- Sr(H2SeO4)2·H2O (P-1): ML-HSE electronic permittivity 2.6
- YZr2N5 (P4/mmm): ML-r²SCAN resistivity at 300 K 33 μΩ cm
- Ge(NpO3)2 (P21/c), interstitial Np: ML-r2SCAN with HSE06 band edges (remark: further charges may be stable) transition level above valence band (+1/0) 2.8 eV
- Pr3Si2GeSbS11 (P-1), P substitutional on Si: an ML model of the study of a defect (r2SCAN, against HSE06's band edges, with one trapped carrier's self-interaction removed) (remark: further charges may be stable) defect's formation energy in mid-gap, under the growth that favours it 0.6 eV
- crystalline Zr3MoC4 on an a-Al2O3 substrate: ML-r²SCAN (remark: a learned potential made the glass) unrelaxed work of separation 1.4 J/m²
- BCu6Mg2 (C2/m): ML-r²SCAN plasma frequency 5.9 eV
- Ba3CaTiO6 (R-3c): ML-r²SCAN electronic permittivity 4.2
- a-Sc–As–S (6 at.% Sc, 38 at.% As and 56 at.% S): ML-r2SCAN with HSE06's shift (remark: a learned potential made the glass; this method failed a lab check) estimated Tauc gap 2.0 eV
- Ba4Cu2O7 (P21/c), (100) face, from the bulk band edges: ML-r²SCAN ionization potential 3.0 eV
- CuSbAsTe (R-3m): ML-HSE estimated band gap 0.0 eV
- TiPd3Cu (Cmcm), (101) face: an ML model of the study of adsorption in HSE06+D4 (starting from r2SCAN's structures) adsorption energy of H2O by HSE06+D4 -0.9 eV
- AuAl2 (111)/1L GeS contact: ML-r2SCAN+rVV10 with HSE06 band edges (remark: this method failed a lab check) electron barrier 1.0 eV
- Rb3KZn2Pb2 (Cc): ML-r²SCAN bulk modulus 12 GPa
- La2Al2In8FeW6 (P3m1): ML-r²SCAN resistivity at 300 K 67 μΩ cm
- SrCaHfSnO6 (Imm2), (010) face, from the bulk band edges: ML-HSE ionization potential 7.4 eV
- GaAl on an a-ZrO2 substrate: ML-r²SCAN (remark: a learned potential made the glass; this method failed a lab check) effective work function 3.7 eV